# ML estimates for possibly hypothetical materials

ML-HSE06 predicts that a (100)-oriented surface of VOF₃ (vanadium oxytrifluoride) in P2₁/c (from the bulk band edges) has an ionisation energy of 11.3 eV.